Estimated by a model fitted to DFT

compound, functional, remark, work of separation [J/m²]
NbP(101)/SrS2(112) junction, estimated r2SCAN+rVV10, this method failed a lab check: work of separation, 1.75
Li(110)/Pd2Ge(11-21) junction, estimated r2SCAN+rVV10, -, 2.17
Fe(111)/Ta2AlC(0001) junction, estimated r2SCAN+rVV10, -, 4.59
Im-3m Nb(110) on Cmcm KCuO2(010), estimated r2SCAN+rVV10, this method failed a lab check: work of separation, 0.3
V2AlC(0001)/PtSi(100) junction, estimated r2SCAN+rVV10, -, 4.39
HfB2(10-11)/α-W(111) junction, estimated r2SCAN+rVV10, -, 4.14
Ni3Sn4(100)/hexagonal GaN(0001)A junction, estimated r2SCAN+rVV10, this method failed a lab check: work of separation, 2.08
Ru2B3(10-12)/HfH2(112) junction, estimated r2SCAN+rVV10, -, 3.43